Estimates from a network trained on simulations for possibly hypothetical materials.

Sr3Co2Si4 in C2/m | ML-r²SCAN | estimated band gap with SOC: 0.00 eV
Na3TaSe2S2 in Fmm2 | ML-r2SCAN+rVV10 shifted to the HSE06 gap | V_d: 9.5